## ordered ZnSe₀.₂₅S₀.₇₅ (space group #160), selenium on the sulfur site, at the chemical potential limit most favorable to the defect
ML-r²SCAN with HSE06 band edges results
remark: further charges may be stable
ΔHf (EF = E_VBM + Eg/2): -0.02 eV

## RbBiSiS₄ (space group #14), fluorine at the sulfur position, at the chemical potential limit most favorable to the defect
ML-r²SCAN+rVV10 with HSE06 band edges results
remark: further charges may be stable
ΔHf (EF = E_VBM + Eg/2): 0.19 eV

## Na₂AgPS₄ (space group #82), calcium at the sodium position, at the chemical potential limit most favorable to the defect
ML-r²SCAN with HSE06 band edges results
remark: further charges may be stable
ΔHf (EF = E_VBM + Eg/2): 1.28 eV

## barium tetragermanate-type BaSi₄O₉ (space group #150), potassium at the barium position, at the chemical potential limit most favorable to the defect
ML-r²SCAN with HSE06 band edges results
remark: further charges may be stable
ΔHf (EF = E_VBM + Eg/2): -0.31 eV